Rough figures, taken from calculations and perturbed at random.

The approximate r2SCAN (Ansatz, on a learned potential's structure, coarse mesh) number for the segregation energy per defect of a Σ3(111) grain boundary in Mo with O for its roomy atom, in a 2-fold cell is about -2.52 eV.
The segregation energy per defect that approximate r²SCAN assigns to a Σ3(112) grain boundary in W with H in hole 1 and H in hole 3 is -0.74 eV.
Our approximate r²SCAN estimate of the segregation energy per defect for a Σ3(111) GB in Mo with S segregated to the small-volume substitutional site is -2.5 eV.
Next is the Ru (10-11) GB with C_i (site 1) + S_Ru (loose site), where approximate r2SCAN (Ansatz, relaxing) puts the segregation energy per defect at -0.9 eV.
Based on approximate r2SCAN (VASP, on a learned potential's structure, cutoff ev: 450, mesh ang: 32), the segregation energy per defect for the Cu Σ17(223) GB with S substituted for Cu at the loose site is estimated at 0.1 eV.
For a Σ3(111) twin boundary in copper with one boron atom at interstitial position 1 and another replacing the host atom at the small-volume site, the segregation energy per defect at the approximate r2SCAN (Ansatz, relaxing) level of theory is -0.16 eV.
